Machine-learning estimates, not calculations

estimated HSE06 run on α-Al2O3, P on O's site next to interstitial O (remark: shallow levels aren't counted) finished: +1/0 thermodynamic level below the CBM = 4.56 eV